Estimates, from a fitted model

Columns: ML-estimated band gap [eV]; ML-estimated compression modulus [GPa]; ML-estimated average atomic volume [Å³]; ML-estimated heat of formation [eV/atom]; ML-estimated low-frequency dielectric constant
LiCa<sub>0.94</sub>Zn<sub>0.06</sub>P | 2.2, 52, 19.32, -1.14, 16.3
KGaSnS<sub>4</sub> | 2.8, 20, 27.1, -0.94, 8.5
Sr<sub>2</sub>Sb<sub>2</sub>Se<sub>2.99</sub>S<sub>0.01</sub>O<sub>2</sub> | 1.7, 39, 24.1, -1.64, 40.8
Ba<sub>2</sub>SeO<sub>4</sub> | 4.5, 51, 18.62, -2.46, 11.8
magnesium methanide (Mg<sub>2</sub>C) | 1.6, 100, 13.51, -0.06, 15.3
K<sub>2</sub>Zn<sub>2</sub>S<sub>3</sub> | 3.7, 36, 24.1, -1.24, 8.7
Cs<sub>3</sub>B<sub>6</sub>H<sub>12</sub>O<sub>4</sub>Br | 5.7, 17, 13.83, -0.96, 5.3
Pnma As<sub>1.4</sub>Sb<sub>0.6</sub>Se<sub>3</sub> | 1.4, 26, 25.6, -0.17, 59
BaSrMgSi<sub>2</sub>O<sub>7</sub> | 6.6, 90, 14.01, -3.35, 9.3
CsDy<sub>0.1</sub>Er<sub>1.9</sub>Ag<sub>3</sub>Te<sub>5</sub> | 1.3, 34, 30.8, -0.97, 14.3
Zn0.951Cu0.0078Ag0.0063S | 3.5, 75, 19.81, -1.04, 8.4
Li<sub>2</sub>ReWO<sub>6</sub> | 1.6, 130, 10.32, -2.10, 19.6
MnZnAs | 0.9, 63, 16.85, -0.30, 19.7
bismuth selenide chloride (BiSeCl) | 1.5, 30, 27.4, -0.67, 37.4
SrPd<sub>3</sub>S<sub>0.25</sub>O<sub>3.75</sub> | 0.25, 170, 12.73, -1.33, 15.0
Cmce I<sub>0.15</sub>Br<sub>0.85</sub> | 2.0, 9, 34.8, -0.15, 5.6
Hf<sub>0.49</sub>Ti<sub>0.51</sub>S<sub>2</sub> | 1.0, 41, 20.7, -1.59, 72
K3Dy(PS4)2 | 3.1, 20, 26.3, -1.26, 9.0
Fe<sub>0.98</sub>Sc<sub>0.02</sub>B<sub>3</sub>O<sub>6</sub> | 3.1, 180, 8.59, -2.45, 9.7
Fe<sub>0.1</sub>O<sub>3</sub>Ti<sub>1.9</sub> | 0.35, 190, 10.59, -3.12, 23.5
Y<sub>2.94</sub>Dy<sub>0.06</sub>SbO<sub>3</sub> | 1.0, 100, 18.61, -3.12, 21.8
V0.77Ru0.23AsO5 | 2.0, 50, 13.03, -1.73, 9.9
Bi<sub>1.75</sub>Sb<sub>0.25</sub>Te<sub>1.78</sub>Se<sub>1.22</sub> | 0.23, 42, 31.4, -0.21, 117
Fm-3m LaBa2TaO6 | 4.5, 130, 16.12, -3.41, 42.7
Cd<sub>3</sub>Se<sub>3</sub>ClO<sub>8</sub> | 4.3, 51, 15.56, -1.18, 9.8
KZnI3 | 3.8, 12, 39.0, -1.14, 7.0
F-43m Cu<sub>7</sub>GeS<sub>5</sub>I | 1.8, 72, 18.15, -0.34, 10.2
Nd<sub>2</sub>Si<sub>2</sub>Se<sub>7</sub> | 1.9, 44, 25.8, -1.33, 13.4
Ia-3 Lu<sub>0.2</sub>Ho<sub>1.8</sub>O<sub>3</sub> | 5.4, 150, 14.76, -3.91, 12.2
Cc GeNb<sub>2</sub>O<sub>6</sub> | 2.3, 120, 12.26, -2.53, 48.5
P<sub>12</sub>O<sub>29</sub> | 7.8, 38, 12.27, -2.23, 4.97
Y2BaMnO6 | 2.1, 140, 13.19, -3.22, 19.2